Machine-learning estimates for materials that may not exist

amorphous SiO2/HfO2 with an oxide layer of 50% Sr and 50% Tc was studied in ML-r²SCAN (remark: a learned potential made the glass; this method failed a lab check; the HfO2 is largely crystalline), where its shift in threshold voltage equals -0.732 V. a NaSb0.25Ta0.75O3/KSb0.25Ta0.75O3 heterostructure, coherently strained to (001)-oriented SrTiO3 was studied in an ML model of a dielectric-dependent hybrid + SOC (remark: this method failed a lab check), where its conduction-band edge of the second layer above that of the first layer equals -0.43 eV. Al3GaAs2P2 [P-1] was studied in ML-HSE, where its high-frequency dielectric constant equals 8.2. Within ML-r²SCAN, Ti8Ru13Ge7 [P-1] is found to have a bulk modulus of 233 GPa. Ni(001) on In2O3(0001) (corundum structure) was studied in ML-r2SCAN+rVV10 with HSE06 band edges, where its n-type Schottky barrier equals -0.40 eV. Within ML-HSE06 + SOC, a Ga0.9375In0.0625N/Al0.625In0.375N heterostructure, coherently strained to (0001)-oriented GaN (remark: this method failed a lab check) is found to have a conduction-band edge of the second layer above that of the first layer of -0.22 eV. An In monovacancy (VIn) in ordered In0.25Ga0.75Sb [P-43m] (in the growth that favours it most) was studied in ML-r2SCAN with HSE06 band edges (remark: further charges may be stable), where its formation energy with the Fermi level at midgap equals 2.10 eV. Within ML-r2SCAN+rVV10, I4/mmm Hf3Te2(001) on R-3m Bi2Te3(0001), fit 2 (remark: this method failed a lab check) is found to have a work per unit area to separate the interface into two free surfaces of 0.31 J/m^2. Al2HfS5 (aluminum hafnium sulfide) [C2/m] was studied in ML-r2SCAN+rVV10, where its mh equals 1.10 m_e. an Ir(001) coating on Li3PO4(010) was studied in ML-r2SCAN+rVV10 with HSE06 band edges, where its n-type Schottky barrier equals 4.58 eV. Within ML-r2SCAN with HSE06 band edges, a N monovacancy (VN) in tungsten dinitride [P63/mmc] (remark: further charges may be stable) is found to have an acceptor ionization energy (0/−) of 0.85 eV. A neutral As monovacancy (VAs) in ZrAsS [Immm] (As-rich) was studied in ML-r2SCAN+rVV10, where its E_form equals 1.54 eV. Within ML-r²SCAN, a neutral Nb monovacancy (VNb) in Sr2Nb5Se9 (strontium niobium selenide) [P4/mmm] (Nb-rich) is found to have an E_form of 1.45 eV. Cd2SiO4 [I-42d] was studied in ML-r²SCAN (remark: without LO-TO splitting), where its maximum zone-center phonon frequency (no LO-TO splitting) equals 918 cm-1. N vacancy in YScN2 [P4/mmm] was studied in ML-HSE (remark: further charges may be stable), where its (+/0) level relative to the valence band maximum equals 1.02 eV. the orthorhombic PbBr2(001)/rhombohedral NaErS2(10-14) interface was studied in ML-r2SCAN+rVV10 with HSE06 band edges (remark: 4f levels left out), where its valence-band edge of the film above that of the substrate equals -0.76 eV.